Estimates, from a fitted model

Columns: ML-estimated maximum zone-centre phonon frequency [meV]; ML-estimated Debye temperature Θ_D [K]; ML-estimated formation enthalpy [eV/atom]
potassium nitride KN₈, 268 277 0.31
iron nickel hydride FeNi₂H₆, 184 577 0.02
GdTi₃AlSiC, 71.3 477 -0.71
CaSH2O5, 345 413 -1.98
gadolinium cobalt oxide GdCoO₃, 83.0 463 -2.59
samarium strontium oxide Sm₂SrO₄ (I4/mmm, #139), 71.5 386 -3.58
intermetallic GaMo (P-6m2, #187), 36.9 413 -0.19
HNO₃, 345 276 -0.43
scandium nickel telluride ScNiTe₄, 29.9 202 -0.66
lanthanum dysprosium molybdenum oxide La₀.₅Dy₁.₅Mo₃O₁₂, 118 319 -2.61
Mn₀.₄₄Ni₂.₅₆P₂O₈, 140 565 -2.09
TbOF, 61.4 405 -4.21
rubidium tetrachloroplatinate (P4/mmm, #123), 40.5 148 -1.58
Sn0.8Ge0.2S, 38.6 223 -0.49
magnesium tantalum oxide Mg₃TaO₈, 109 541 -2.46
SrFeSi₄O₁₀, 141 460 -3.00